According to ML-DFT-r2SCAN, orthorhombic Nb-Al-Co-Ir compound Nb<sub>5</sub>Al<sub>5</sub>Co<sub>3</sub>Ir<sub>2</sub> (space group Ama2) (remark: without LO-TO splitting) has a maximum zone-center phonon frequency (no LO-TO splitting) of 412 1/cm.